According to ML-r²SCAN, As6Ca5MgO29Ti4 (P21, #4) (at 300 kelvin) has a kL (no isotope scattering) of 1.42 W m-1 K-1.
According to ML-r²SCAN, Pb2As2O7 (C2) (temperature: 300) has an isotopically pure average lattice thermal conductivity at room temperature (r2SCAN, BTE) of 0.76 W m-1 K-1.
According to ML-r²SCAN+D4, the (001) surface of GeS4Sc3Si2Te8 (P-1, #2) has an ionization potential (IP) of 5.50 eV.
At the ML-r²SCAN+rVV10 level, the (100) surface of nickel ferrite (Imma, #74) shows an ionization potential (IP) of 5.56 eV.
At the ML model of the study of adsorption in HSE06+D4 (starting from r²SCAN's structures) level, the (11-22) surface of InBi (P63/mmc) shows a HSE06-D4 adsorption energy of OH of 0.14 eV.
At the ML-r²SCAN with HSE06's shift level, amorphous Sb31Ge20Se49 (remark: a learned potential made the glass; this method failed a lab check) shows a predicted Tauc gap of 0.85 eV.
At the ML-r²SCAN+rVV10 level, tricalcium tungstate (R-3, #148) shows a shear elastic modulus of 54 GPa.
At the ML-r²SCAN with HSE06 band edges level, interstitial H in C18H14O (P21) (remark: further charges may be stable) shows a (1+/0) defect level above the top of the valence band of 1.46 eV.
At the ML-r²SCAN with HSE06 band edges level, Yb at the La position in Cl5La3O4Ti (Pnma, #62) (remark: further charges may be stable) shows an acceptor ionization energy (0/1-) of 3.41 eV.
According to ML-r²SCAN, Y10Cr10Si4Ge6C5 (Pnma) has a shear elastic modulus of 80 GPa.
At the ML-r²SCAN+rVV10 with HSE06 band edges level, Sn at the C position in C8H14N4OS (P-1, #2) (in the growth regime where the defect forms most readily) (remark: further charges may be stable) shows a defect formation energy with EF halfway between the VBM and CBM of 2.37 eV.
According to ML-r²SCAN+rVV10, (NH4)2MgFe(CN)6 (P21/c, #14) has an electron effective mass of 6.1 m_e.
According to ML-r²SCAN, Ca7CuAg4Br4F16 (P3m1) has an electron effective mass of 11.8 m_e.
According to ML-r²SCAN+rVV10, amorphous Si7Se83S10 (remark: a learned potential made the glass) has a mass density (ρ) of 3.81 g cm⁻³.
At the ML-r²SCAN level, Ag6Al6La (Immm, #71) shows a formation energy per atom of -0.19 eV/atom.
According to ML-r²SCAN+rVV10, amorphous Hf0.49Al0.36Y0.15OxNy (N/(N+O) = 0.33) (remark: a learned potential made the glass) has a formation energy E_f of -2.88 eV/atom.
At the ML-r²SCAN level, AgPdTh4 (I422, #97) shows a formation energy per atom of -0.26 eV/atom.
At the ML-r²SCAN+rVV10 level, CaAl3GaAg2 (I4cm) shows an unscreened plasma frequency of 4.81 eV.
According to ML-r²SCAN+rVV10, Cs3KLaTaPo6 (I-42m) has a predicted energy band gap of 1.24 eV.
At the ML-r²SCAN+rVV10 level, monolayer SnS2 on Ga(010) shows a work of adhesion W_adh for rigid separation of 5.67 J/m2.
According to ML-r²SCAN, AgO8ScW2 (C2/c, #15) has a shear elastic modulus of 46.7 GPa.
At the ML model of a dielectric-dependent hybrid+SOC level, AgTaO3/BaHf0.5Sn0.5O3 on SrTiO3(001) (remark: this method failed a lab check) shows a conduction band offset ΔEc (positive if lower in AgTaO3) of 2.60 eV.
At the ML-r²SCAN with hybrid band edges level, amorphous TaSmO4 on 4H-SiC (remark: a learned potential made the glass; this method failed a lab check; 4f levels left out) shows an electron tunneling barrier of 0.29 eV.
According to ML-r²SCAN with hybrid band edges, Hf0.6Mg0.4O1.6 on top of GaN (remark: a learned potential made the glass; this method failed a lab check) has an electron tunneling barrier of 1.85 eV.